Machine-learning estimates, not calculations

| formula | theory | remark | interfacial work of separation [J m⁻²] |
|---|---|---|---|
| P4/nmm TaMoN(001) on F-43m ScPdSb(100) | estimated r2SCAN+rVV10 | this method failed a lab check: work of separation | 1.45 |
| orthorhombic HfTe5 (010) deposited on wurtzite-stannite Cu2HgSiSe4 (010) | estimated r2SCAN+rVV10 | this method failed a lab check: work of separation | 0.25 |
| hexagonal LaCu2 (0001) deposited on monoclinic TaSb2 (001) | estimated r2SCAN+rVV10 | - | 2.72 |
| hexagonal Pt2Ge (10-11) deposited on monoclinic Nb2Se3 (10-1) | estimated r2SCAN+rVV10 | - | 1.21 |
| P-3m1 ZrTe2(0001) on C2/m Ni3Sn4(100) | estimated r2SCAN+rVV10 | - | 1.19 |
| tetragonal Hf3Te2 (001) deposited on tetragonal MoB (001) | estimated r2SCAN+rVV10 | - | 0.7 |
| I4/mmm Pt2Si(101) on I4/mmm Hf3Te2(001) | estimated r2SCAN+rVV10 | - | 0.89 |
| bcc Cr (100) deposited on orthorhombic Ba3P4 (110) | estimated r2SCAN+rVV10 | this method failed a lab check: work of separation | 1.95 |
| cubic ZrC (100) deposited on trigonal SrMg2Bi2 (10-11) | estimated r2SCAN+rVV10 | this method failed a lab check: work of separation | 0.88 |
| Rh(111) on In2O3(01−12) (corundum structure) | estimated r2SCAN+rVV10 | this method failed a lab check: a work of adhesion's change between two substrates | 2.04 |
| Al(111) on MgGa2O4(001) (spinel structure) | estimated r2SCAN+rVV10 | this method failed a lab check: a work of adhesion's change between two substrates | 0.73 |
| Hf (0001) deposited on In2O3 (0001) (corundum type) | estimated r2SCAN+rVV10 | this method failed a lab check: a work of adhesion's change between two substrates | 4.9 |